Estimates, from a fitted model

Columns: ML-estimated formation enthalpy [eV/at.]; ML-estimated Debye temperature [kelvins]; ML-estimated total thermal conductivity [W/(m K)]
TiSi0.4Ge1.6: -0.52, 490, 35.3
FeTi₃: -0.14, 400, 12.1
Sn₂Yb: -0.61, 210, 19.4
AlSiW: -0.30, 480, 16.5
MoNiSr₂S₆: -1.3, 270, 1.04
GaEuH₅: -0.31, 290, 2.59
NaK₂Br₃: -2.0, 180, 1.72
CoSm₆O₁₀: -3.5, 400, 1.91
Ce₂SiO₆: -3.5, 460, 7.7
Pr₂ZnO₄: -3.1, 390, 2.78
Cu8GeTe6: -0.14, 210, 1.12
NaAlGe₂O₆: -2.4, 580, 5.4
Hf0.48Zr0.52Fe2: -0.29, 410, 16.0
Pb₃ZrSe₂Br₆: -1.1, 140, 0.355
RuZn₄MnS₇: -0.8, 300, 2.10
Pr₂SiO₅: -3.6, 410, 2.73
Mg₃Si₂: -0.18, 540, 5.8
Cu₂S₅: -0.11, 320, 10.2
Ta₃Se₂: -0.62, 240, 9.4
CeNa₂N₂: -0.9, 410, 6.3
Sm3RuO6: -3.1, 400, 2.74
hexagonal Ta₄Si (space group P6₃/mmc, #194): -0.31, 310, 14.6
Cl₃Co₃Cs₃O₁₇P₂: -1.3, 260, 1.27
Nb3.9Ta0.1O5: -2.4, 530, 5.1